A fitted model's guesses for real and hypothetical materials:

According to ML-r²SCAN shifted to the HSE06 gap, Ba5Sr4SiW2O17 (space group P-3m1, #164) has a photon energy at which the direct absorption coefficient reaches 10 μm⁻¹ of 4.92 eV. According to ML-r²SCAN shifted to the HSE06 gap, CaCN2 (calcium carbodiimide) (space group P-1, #2) has a photon energy at which the direct absorption coefficient reaches 10 μm⁻¹ of 5.64 eV. According to ML-r²SCAN+rVV10 shifted to the HSE06 gap, ScCsGeS3 (space group P2_1/m, #11) has a photon energy at which the direct absorption coefficient reaches 10 μm⁻¹ of 2.41 eV. At the ML-r²SCAN shifted to the HSE06 gap level, Lu6Ca4O13 (space group Iba2, #45) shows a photon energy at which the direct absorption coefficient reaches 10 μm⁻¹ of 6.24 eV. At the ML-r²SCAN+rVV10 shifted to the HSE06 gap level, AlCa3Li3Sb4 (space group Imm2, #44) shows a photon energy at which the direct absorption coefficient reaches 10 μm⁻¹ of 2.41 eV. According to ML-r²SCAN+rVV10 shifted to the HSE06 gap, CeI4O12 (space group P4_2/n, #86) has a photon energy at which the direct absorption coefficient reaches 10 μm⁻¹ of 3.53 eV. At the ML-r²SCAN shifted to the HSE06 gap level, Nb3InBa2O10 (space group Amm2, #38) shows a photon energy at which the direct absorption coefficient reaches 10 μm⁻¹ of 3.63 eV. According to ML-r²SCAN+rVV10 shifted to the HSE06 gap, Sr2CsCl5 (space group Immm, #71) has a photon energy at which the direct absorption coefficient reaches 10 μm⁻¹ of 7.11 eV. According to ML-r²SCAN+rVV10 shifted to the HSE06 gap, C10H20N6NiO8W2 (space group P-1, #2) has a photon energy at which the direct absorption coefficient reaches 10 μm⁻¹ of 5.06 eV. According to ML-r²SCAN+rVV10 shifted to the HSE06 gap, H8PtI2Br4N2 (space group Cmmm) has a photon energy at which the direct absorption coefficient reaches 10 μm⁻¹ of 2.67 eV. According to ML-r²SCAN+rVV10 shifted to the HSE06 gap, BaAgBiO3 (space group P21/m) has a photon energy at which the direct absorption coefficient reaches 10 μm⁻¹ of 3.84 eV. At the ML-r²SCAN+rVV10 shifted to the HSE06 gap level, SnEuRbIBr4 (space group Cc, #9) shows a photon energy at which the direct absorption coefficient reaches 10 μm⁻¹ of 3.44 eV.